* Si0.21875Ge0.78125/Si0.25Ge0.75 on Si0.875Ge0.125(110): ML-HSE06 with spin–orbit coupling (remark: this method failed a lab check) electron barrier from the first layer into the second 0.0 eV
* GaAs0.25Sb0.75/Al0.75Ga0.25As on In0.875Ga0.125As(001): ML-HSE06 with spin–orbit coupling (remark: this method failed a lab check) electron barrier from the first layer into the second 0.1 eV
* Ga₀.₅₆₂₅In₀.₄₃₇₅As/Al₀.₁₂₅In₀.₈₇₅P interface on a (001) AlAs substrate: ML-HSE06 with spin–orbit coupling (remark: this method failed a lab check) electron barrier from the first layer into the second 0.4 eV
* Si₀.₄₆₈₇₅Ge₀.₄₃₇₅Sn₀.₀₉₃₇₅/Ge interface on a (110) Ge substrate: ML-HSE06 with spin–orbit coupling (remark: this method failed a lab check) electron barrier from the first layer into the second 0.1 eV
* In₀.₂₅Ga₀.₇₅As₀.₆₂₅P₀.₃₇₅/Ga₀.₇₅In₀.₂₅As interface on a (001) GaAs substrate: ML-HSE06 with spin–orbit coupling (remark: this method failed a lab check) electron barrier from the first layer into the second -0.2 eV
* InAs/Al₀.₈₇₅In₀.₁₂₅Sb interface on a (001) InP substrate: ML-HSE06 with spin–orbit coupling (remark: this method failed a lab check) electron barrier from the first layer into the second 1.0 eV
* In0.4375Ga0.5625As0.625P0.375/Zn0.5625Mg0.4375S0.25Se0.75 on GaAs(001): ML-HSE06 with spin–orbit coupling (remark: this method failed a lab check) electron barrier from the first layer into the second 0.4 eV
* Al0.25Ga0.75As0.6875Sb0.3125/Al0.9375Ga0.0625As0.6875Sb0.3125 on GaAs(001): ML-HSE06 with spin–orbit coupling (remark: this method failed a lab check) electron barrier from the first layer into the second -0.2 eV
* Ga₀.₀₆₂₅Al₀.₉₃₇₅As/Al₀.₆₈₇₅Ga₀.₃₁₂₅As₀.₆₈₇₅Sb₀.₃₁₂₅ interface on a (001) GaAs substrate: ML-HSE06 with spin–orbit coupling (remark: this method failed a lab check) electron barrier from the first layer into the second 0.1 eV
* Si/Ge₀.₈₄₃₇₅Si₀.₁₅₆₂₅ interface on a (001) Ge substrate: ML-HSE06 with spin–orbit coupling (remark: this method failed a lab check) electron barrier from the first layer into the second 0.8 eV
* Ga₀.₁₂₅In₀.₈₇₅As/Al₀.₃₁₂₅Ga₀.₆₈₇₅As₀.₇₅Sb₀.₂₅ interface on a (001) GaSb substrate: ML-HSE06 with spin–orbit coupling (remark: this method failed a lab check) electron barrier from the first layer into the second 0.6 eV
* In0.625Al0.375As0.6875P0.3125/Al0.625Ga0.375As0.375Sb0.625 on InP(001): ML-HSE06 with spin–orbit coupling (remark: this method failed a lab check) electron barrier from the first layer into the second 0.6 eV
* Mg₀.₉₃₇₅Cd₀.₀₆₂₅S/GaAs interface on a (110) AlAs substrate: ML-HSE06 with spin–orbit coupling (remark: this method failed a lab check) electron barrier from the first layer into the second -0.5 eV
* InP/ZnTe₀.₇₅Se₀.₂₅ interface on a (001) InP substrate: ML-HSE06 with spin–orbit coupling (remark: this method failed a lab check) electron barrier from the first layer into the second 0.8 eV
* Zn0.875Cd0.125Se/Zn0.25Mg0.75Se on InP(001): ML-HSE06 with spin–orbit coupling (remark: this method failed a lab check) electron barrier from the first layer into the second 0.5 eV
* Ga₀.₄₃₇₅In₀.₅₆₂₅As/GaSb₀.₄₃₇₅As₀.₅₆₂₅ interface on a (001) GaAs substrate: ML-HSE06 with spin–orbit coupling (remark: this method failed a lab check) electron barrier from the first layer into the second 0.6 eV
* Ga₀.₅Al₀.₅As/In₀.₄₃₇₅Al₀.₅₆₂₅As₀.₃₁₂₅P₀.₁₈₇₅Sb₀.₅ interface on a (001) InP substrate: ML-HSE06 with spin–orbit coupling (remark: this method failed a lab check) electron barrier from the first layer into the second 0.2 eV
* Ge/In₀.₀₆₂₅Al₀.₂₅Ga₀.₆₈₇₅As₀.₅P₀.₅ interface on a (001) GaAs substrate: ML-HSE06 with spin–orbit coupling (remark: this method failed a lab check) electron barrier from the first layer into the second 0.2 eV
* InAs/GaSb₀.₃₇₅As₀.₆₂₅ interface on a (001) InP substrate: ML-HSE06 with spin–orbit coupling (remark: this method failed a lab check) electron barrier from the first layer into the second 0.5 eV
* InAs/Ga₀.₉₃₇₅Al₀.₀₆₂₅Sb interface on a (001) In₀.₈₇₅Ga₀.₁₂₅As substrate: ML-HSE06 with spin–orbit coupling (remark: this method failed a lab check) electron barrier from the first layer into the second 1.0 eV
* Si0.875Ge0.125/Si0.96875Ge0.03125 on GaP(001): ML-HSE06 with spin–orbit coupling (remark: this method failed a lab check) electron barrier from the first layer into the second -0.1 eV
* In₀.₁₂₅Al₀.₁₈₇₅Ga₀.₆₈₇₅As/Ge interface on a (001) Ge substrate: ML-HSE06 with spin–orbit coupling (remark: this method failed a lab check) electron barrier from the first layer into the second 0.0 eV
* AlAs/In₀.₃₇₅Al₀.₂₅Ga₀.₃₇₅P interface on a (001) GaAs substrate: ML-HSE06 with spin–orbit coupling (remark: this method failed a lab check) electron barrier from the first layer into the second 0.1 eV
* Zn₀.₂₅Cd₀.₇₅S₀.₈₇₅Se₀.₁₂₅/CdTe₀.₀₆₂₅S₀.₉₃₇₅ interface on a (001) InP substrate: ML-HSE06 with spin–orbit coupling (remark: this method failed a lab check) electron barrier from the first layer into the second -0.2 eV